Surrogate-model predictions

Fm-3m Co(110) on C2/c LiTa3O8(110)
functional: ML-r2SCAN+rVV10
remark: this method failed a lab check: work of separation
interfacial work of separation: 0.7 J/m²

Ca<sub>2</sub>Si(001) (Pnma) on an YCuS<sub>2</sub>(101) (Pnma) substrate
functional: ML-r2SCAN+rVV10
interfacial work of separation: 1.2 J/m²

BiTi<sub>8</sub>O<sub>7</sub>(010) (Cmmm) on a TaIrTe<sub>4</sub>(001) (Pmn2<sub>1</sub>) substrate
functional: ML-r2SCAN+rVV10
interfacial work of separation: 0.8 J/m²

Cmcm ZrSi(001) on Pm-3m SrMg(111)
functional: ML-r2SCAN+rVV10
interfacial work of separation: 1.9 J/m²